These calculated values have been blurred a little, so none is exact

compound  space group  system  method  remark  result
zinc-blende CdTe  -  Ag_Cd substitution next to a vacant cadmium site  approximate HSE06  Ag_Cd–v_Cd can rearrange into a lower defect  binding energy (positive if they attract) (Ag_Cd(0) + v_Cd(0) → Ag_Cd–v_Cd(0)) 0.41 eV
bulk 2H-WSe2  -  one N atom in place of a host Se atom as a nearest neighbour of a single W vacancy  approximate HSE06  N_Se–v_W(0) is lower with its parts further apart  binding energy in the neutral charge state 0.06 eV
θ-Al2O3  -  nearest-neighbor pair of interstitial H and F replacing an O atom  approximate HSE06  -  pair binding energy at total charge +2 0.03 eV
rhombohedral LaAlO3  R-3c  complex of the Al vacancy and a H atom at an interstitial site  approximate HSE06  the host may rearrange around v_Al–H_i(+2); the host may rearrange around v_Al(+1)  energy gain upon v_Al(+1) + H_i(+1) → v_Al–H_i(+2) 1.87 eV
4H-SiC  P63mc  F_C-Ti_Si pair  approximate HSE06  -  Fermi-level-dependent binding energy at mid-gap 1.11 eV
monoclinic HfO2  -  Al on Hf's site next to In on Hf's site  approximate HSE06  the host may rearrange around Al_Hf–In_Hf(+1); a lower state of Al_Hf–In_Hf(+1) may be missing; the host may rearrange around Al_Hf(+1)  binding energy (positive if they attract) (Al_Hf(+1) + In_Hf(0) → Al_Hf–In_Hf(+1)) 1.47 eV
hexagonal BN  -  Al on B's site next to Be on B's site  approximate HSE06  -  complex binding energy for total charge +1 0.48 eV
zinc-blende GaP  F-43m  Zn-on-Ga substitution adjacent to the Ga monovacancy  approximate HSE06  the host may rearrange around Zn_Ga–v_Ga(-2); Zn_Ga–v_Ga can rearrange into a lower defect; v_Ga can rearrange into a lower defect  binding energy for Zn_Ga(-1) + v_Ga(-1) → Zn_Ga–v_Ga(-2) -0.13 eV
diamond-cubic Ge  Fd-3m  vacancy on the Ge sublattice adjacent to B occupying one Ge site  approximate HSE06  -  equilibrium binding energy at the conduction band's bottom -0.75 eV
quartz-type GeO2  -  complex of Y on the Ge site and interstitial H  approximate HSE06  Y_Ge can rearrange into a lower defect; the host may rearrange around H_i(-1)  binding energy (positive if they attract) (Fermi level at the conduction band's bottom) -0.02 eV
wurtzite AlN  -  complex of an O atom occupying a N site and the N vacancy  approximate HSE06  O_N–v_N(+4) may not be converged  binding energy (Fermi level at the valence band's top) -1.2 eV
diamond cubic Si  Fd-3m  Au on Si's site next to interstitial vanadium (V, which isn't a vacancy)  approximate HSE06  -  complex binding energy (positive if bound) for EF at the CBM 1.59 eV
bixbyite Y2O3  -  germanium in place of one yttrium atom beside fluorine in place of one oxygen atom  approximate HSE06  -  binding energy (positive if they attract) (F_O(-1) + Ge_Y(-1) → F_O–Ge_Y(-2)) 1.61 eV
diamond  -  N_C-V_C complex  approximate HSE06  -  complex binding energy for total charge -1 4.23 eV
zinc-blende GaAs  F-43m  vacancy left by a missing Ga atom directly beside substitutional As on the Ga site  approximate HSE06  As_Ga–v_Ga can rearrange into a lower defect; v_Ga can rearrange into a lower defect  binding energy (attraction positive) for As_Ga(+2) + v_Ga(-2) → As_Ga–v_Ga(0) 1.46 eV
crystalline InGaZnO4, with Ga and Zn ordered in rows  -  nearest-neighbour pair of an interstitial F atom and Li occupying one Zn site  approximate HSE06  Li_Zn–F_i(0) can rearrange into a lower defect; Li_Zn–F_i can rearrange into a lower defect; F_i can rearrange into a lower defect  fixed-charge binding energy (q = 0) 0.91 eV
zinc-blende GaSb  -  Si at a site normally held by Sb next to an empty Ga lattice site  approximate HSE06  Si_Sb–v_Ga can rearrange into a lower defect  binding energy at E_F = the conduction band's bottom -1.16 eV
alpha-SnO  P4/nmm  interstitial H adjacent to substitutional Ga on the Sn site  approximate HSE06  -  binding energy for E_F pinned at mid-gap 1.92 eV
alpha-quartz SiO2  P3221  Zr substituting for Si paired with a Li_i interstitial  approximate HSE06  -  defect-pair binding energy for Zr_Si(0) + Li_i(0) → Zr_Si–Li_i(0) 1.41 eV
HfZrO4  Pc  nearest-neighbour configuration of La substituting for Zr and Si substituting for Hf, an ordered alloy  approximate HSE06  -  binding energy (positive if they attract) (La_Zr(-1) + Si_Hf(+1) → La_Zr–Si_Hf(0)) 0.75 eV
β-Ga2O3  -  nearest-neighbor pair of zirconium at a gallium site and sulfur in place of one oxygen atom  approximate HSE06  S_O–Zr_Ga(+5) may not be converged; the host may rearrange around S_O–Zr_Ga(+5); S_O(+4) may not be converged; the host may rearrange around S_O(+4)  complex binding energy with E_F at the host's own trapped hole's level -1.32 eV
wurtzite GaN  -  In on Ga's site next to interstitial H  approximate HSE06  -  complex binding energy for total charge -1 0.09 eV
monoclinic ZrO2  -  Ga-on-Zr substitution paired with Cl at a site normally held by O at nearest-neighbour distance  approximate HSE06  -  charge-conserving binding energy for Cl_O(-1) + Ga_Zr(-1) → Cl_O–Ga_Zr(-2) 1.78 eV
CuAu-I ordered InGaAs2  P-4m2  complex of zinc at a gallium site and substitutional zinc on the gallium sublattice, an ordered alloy  approximate HSE06  -  binding energy with pair and constituents neutral -0.48 eV